A fitted model's guesses for real and hypothetical materials:

According to ML-hybrid DFT (HSE06), YBiO2S (P2_1/m) has an estimated E_gap of 3.22 eV.

According to ML-G₀W₀@HSE06 with spin-orbit coupling, Be2SiC2 (P4_2/nmc) has an estimated E_gap of 1.96 eV.

At the ML-hybrid DFT (HSE06) level, FrMnF4·2H2O (C2/c) shows an estimated E_gap of 3.98 eV.

According to ML-hybrid DFT (HSE06), Sb(IO3)3 (P21/c) has an estimated E_gap of 4.07 eV.

At the ML-hybrid DFT (HSE06) level, Zr4Ti4Cd3S16 (Cm) shows an estimated E_gap of 0.66 eV.

At the ML-hybrid DFT (HSE06) level, In2CuSe4 (P2_1/m) shows an estimated E_gap of 0.00 eV.

At the ML-hybrid DFT (HSE06) level, Ca3FeTaO7 (Fmm2) shows an estimated E_gap of 3.14 eV.

According to an ML model of an optimally tuned hybrid with spin-orbit coupling, Ca2Mg3Sc10Te20 (P4_2/mcm) has an estimated E_gap of 1.10 eV.